These notes report only estimates from a machine-learned model of what the named methods would give, not calculations or measurements. Some random noise has been added.

At the ML-r2SCAN level, the relaxed work of separation for the Ta(110)/tetragonal zirconia-type HfO2(101) interface after the addition of Cl at 13.4 atoms per nm² (remark: not checked against measurements) is 0.01 J/m².
For an interstitial F atom as a nearest neighbour of Cl at a site normally held by N in BN (F-43m) (remark: all defects neutral), we find the ML-HSE06 pair binding energy to be about 3.47 eV.
For the segregation energy per dopant atom of Co at an interstitial site at the Si(001) face beneath a layer of Rh (fcc) (remark: an idealized interface), ML-r2SCAN yields -2.0 eV.
[ML-r2SCAN] The work of adhesion (energy per area to part the interface into relaxed surfaces, leaving the impurity where the energy is lower) for the NiAl(110)/Mo2C(111) (ζ-Fe2N structure) interface after the addition of Si at 1/3 monolayer coverage (remark: not checked against measurements) is 2.20 J/m2.
In this work, the bulk-to-interface transfer energy (dopant energy at the best interface site minus that in the semiconductor) for the Fe_i defect where CaAl2 meets Si(001) (remark: an idealized interface) at the ML-r2SCAN level is -1.8 eV.
The entry for Sn at a site normally held by Ge sitting between the Sr5Ge3 film and the Ge(110) surface (remark: an idealized interface) records the ML-r2SCAN segregation energy (best interface site versus semiconductor bulk, negative values favour pile-up) as -0.84 eV.
For the neutral-pair binding energy (positive when the pair is more stable than its separate neutral parts) of Te on the O sublattice and a single F interstitial on neighbouring sites in litharge-type SnO, ML-HSE06 yields 0.23 eV.
For reference, the ML-r2SCAN segregation energy (dopant energy at the best interface site minus that inside the semiconductor) for B at a site normally held by Si where NiGe (MnP type) meets SiGe(110) (remark: an idealized interface) is -0.63 eV.
For an adsorbed Al atom and As substituting for Mo side by side in monolayer MoS2, we find the ML-HSE06 pairing energy (isolated neutral defects minus neutral pair, positive if bound) to be 3.5 eV.
Property: segregation energy per atom (most stable interface position minus a position inside the semiconductor); system: Mg occupying one Ge site at the boundary between Ge(001) and a film of PdIn (remark: an idealized interface); ML-r2SCAN value: -1.97 eV.
The entry for a complex of the Ag_i defect and the Ge_In substitutional defect at nearest-neighbour separation in In0.5Ga0.5As, with In and Ga in alternate (001) planes (the real alloy is mostly random) records the ML-HSE06 pair binding energy (neutral charge states, negative if unbound) as 0.0 eV.
The ML-r2SCAN+rVV10 number for the interfacial work of separation (both surfaces relaxed, impurity retained by the one that binds it more strongly) of Sn(100) on TiN(001) (rock salt structure) with 3.4e14 atoms/cm² of Cl between them (remark: this method has passed no lab check, and failed one on pairs that react) is 0.50 J/m².
For a dopant-vacancy complex of composition SbS3V in germanium, ML-HSE06 gives the total binding energy (neutral cluster relative to all its separate neutral parts, positive if bound) as 8.2 eV.
ML-HSE06 puts the pair binding energy (energy of the isolated neutral defects minus that of the neutral pair) for O on the S sublattice and Te occupying one S site on neighbouring sites in monolayer WS2 at 0.87 eV.
If you need the stepwise interstitial binding energy for a single C3V defect in germanium with Mo at an interstitial site attached (remark: all defects neutral), ML-HSE06 gives 4.71 eV.
Our ML-r2SCAN estimate of the dopant segregation energy for an extra Ti atom between lattice sites at the interface between Au (fcc) and Ge(001) (remark: an idealized interface) is -3.1 eV.
The predicted interstitial detachment energy (cost of moving the added interstitial far from the cluster, all species neutral) for an interstitial vanadium atom trapped by a complex of one vacancy and three N on adjoining lattice sites in Ge (Fd-3m), using ML-HSE06, is 3.4 eV.
